formula & symmetry & system & method & remark & result \\
\hline
Nb$_3$Ga/ZnSe (001) contact & - & - & ML-r²SCAN & - & interfacial energy γ 0.46 J/m2 \\
YPt$_4$Al(110) & No. 65 & - & ML-RPBE & - & DFT-RPBE CO adsorption energy -1.34 eV \\
WO2 & P42/mnm & neutral W vacancy, W-rich & ML-r2SCAN+U & - & E$_f$ 2.17 eV \\
Mg3Sb2 & P2/m & - & ML-r²SCAN & - & high-frequency dielectric constant 10.6 \\
La8MgIn2 & Immm & - & ML-r²SCAN & - & predicted energy band gap 0.00 eV \\
Ga7AlP8 & F-43m & - & ML-r²SCAN & - & G-modulus 57 GPa \\
Sc$_{0.46}$Mg$_{0.29}$Si$_{0.25}$O$_{1.48}$ glass & - & - & ML-r²SCAN & a learned potential made the glass & energy of formation -3.26 eV atom⁻¹ \\
AlRe$_3$O$_{12}$ & No. 15 & - & ML-r²SCAN & - & static dielectric constant κ 4.78 \\
Ti3Fe & Fm-3m & neutral Fe vacancy, Fe-rich & ML-r²SCAN & - & E$_f$ 1.77 eV \\
BL InAsSe$_3$ & - & - & ML-r2SCAN+rVV10 & this method failed a lab check & work of separation 0.280 J/m2 \\
Y$_2$Ag$_2$Sn$_3$(112) & No. 63 & - & ML-RPBE & - & DFT-RPBE CO adsorption energy -0.68 eV \\
AlSnF$_7$ & No. 67 & - & ML-r²SCAN & - & ΔH$_f$ -3.15 eV atom⁻¹ \\